# room-temperature ML-estimated transverse sound velocity for K8Zn16.08Cu1.92Sb28
value = '1.86 km s⁻¹'
"Sm0.95Tb0.05","ML-estimated transverse sound velocity","1.6 km/s"